README: all listed values are machine-learned estimates of what the stated method would give and should not be cited as calculations or measurements. Some random noise has been added.

We report the ML-r2SCAN+rVV10 relaxed work of separation for Ag(111) bonded to N-ended ε-Fe2N-type Ta2N(11-21) with 3.9 atoms/nm² of O in between (remark: this method has passed no lab check, and failed one on pairs that react) as about 1.1 J/m2.
For the interface between Be(0001) and aluminium diboride-type YB2(10-11) containing 12.7 Ti atoms per square nanometre (remark: not checked against measurements), the ML-r2SCAN relaxed work of separation (impurity left on the energetically preferred surface) is 3.51 J/m².
For the work of separation (relaxed, with the impurity staying on whichever surface gives the lower energy) for W(110) on α-cristobalite-type SiO2(101) with N at an areal density of 7.3 nm^-2 between them (remark: this method failed a lab check: a work of adhesion's change between two substrates), the ML-r2SCAN+rVV10 value is about 0.4 J/m2.
The short answer is that the ML-r2SCAN work of separation for an overlayer of Co(0001) on X1 oxyorthosilicate-type La2SiO5(100) with an amount of H equivalent to 2/3 ML at the buried interface (remark: not checked against measurements) is about 0.5 J/m2.
Using ML-r2SCAN+rVV10, we find that the film-substrate work of separation (including relaxation, with the impurity remaining on the surface where it is more stable) for a film of Au(001) on TiN(001) (rock salt structure) with 2.5e14 atoms/cm² of H at the interface (remark: this method has passed no lab check, and failed one on pairs that react) is 1.4 J/m2.
